Estimates for ideal, clean interfaces

## trigonal La$_{2}$O$_{3}$(01$\bar{1}$1)/InSe(0001) (P$\bar{6}$m2) interface
ML-r2SCAN+rVV10 results
work of separation: 0.38 J/m²

## Zr$_{2}$Ni(110)/ScB$_{2}$(0001) interface
ML-r2SCAN+rVV10 results
work of separation: 7.41 J/m²